All results below come from a machine-learned surrogate that estimates what the named method would give; none is a calculation or measurement. Some random noise has been added.

For the energy of segregation (dopant at the optimal interface site minus dopant in the semiconductor) for one Mo atom in an interstitial position at the boundary between Si(110) and a film of Ti3Rh5 (relaxed from COD 1523696) (remark: an idealized interface), the estimated r²SCAN value is -2.5 eV.
The estimated r²SCAN number for the segregation energy per dopant atom of one O atom in an interstitial position in the interfacial region of Ru/Si(111) (remark: an idealized interface) is about -0.3 eV.
This section concerns cadmium incorporated on the silicon sublattice paired with ruthenium incorporated on the nitrogen sublattice (CdSi–RuN) in disilicon dinitride oxide (Cmc2_1, no. 36), whose Eb (positive means attraction) for neutral pair from neutral constituents in estimated HSE06 is 2.3 eV.
When the HfZn2/Si(110) interface with a substitutional Ga atom (remark: an idealized interface) is treated with estimated r²SCAN, the interfacial dopant segregation energy is -0.9 eV.
As for the cobalt–iron complex (Coᵢ–Fe(La)) in rhombohedral lanthanum aluminate (R-3c, #167), the complex binding energy for neutral defects (> 0 is attractive) with estimated HSE06 comes out at 2.17 eV.
[estimated r2SCAN+rVV10] The work of separation for the Ta(110)/TiSi2(010) (C54 structure) junction incorporating 1.1e15 B atoms per square centimetre (remark: this method has passed no lab check, and failed one on pairs that react) is 4.5 J/m².
We consider the Mn_i defect sitting between the La2O3 film and the Si(100) surface (remark: an idealized interface; a learned potential made the glass), for which the estimated r²SCAN segregation energy (negative when the best interface site is more stable than a site inside the semiconductor) is 0.2 eV.
With exchange and correlation described by estimated HSE06, the total association energy (energy released when the vacancy and all dopants come together, all species neutral) for a complex of one vacancy and two P and one Sb on adjoining lattice sites in Si is about 5.3 eV.
Next is an interface holding 0.64 ML of F between Co(0001) and CeO2(111) (fluorite type) (remark: this method failed a lab check: a work of adhesion's change between two substrates), where estimated r2SCAN+rVV10 puts the work of separation (relaxed, with the impurity staying on whichever surface gives the lower energy) at 0.92 J/m².
For K(110) on LaAlO3(11-20) (rhombohedral perovskite type) with 1.33 ML of Cl where the two meet (remark: this method failed a lab check: a work of adhesion's change between two substrates), the work of separation (relaxed separated slabs minus the joined interface, per unit area, with the impurity on its preferred side) expected from estimated r2SCAN+rVV10 is 0.6 J/m².
Next is monolayer MoTe2 with an added Nb atom on top of the layer sitting right next to the Nb adatom, where estimated HSE06 puts the pair stabilization energy (energy saved by combining two neutral defects into a neutral complex) at about 2.3 eV.
